Predictions of a model fitted to DFT for materials that may not exist:

ML-r²SCAN run on ErBiO3 (space group Pnma), (201) surface finished: surface energy = 0.86 J/m2